According to ML-HSE06, C6H14CuCr2O6 in #4 has an estimated band-gap energy of 3.77 eV.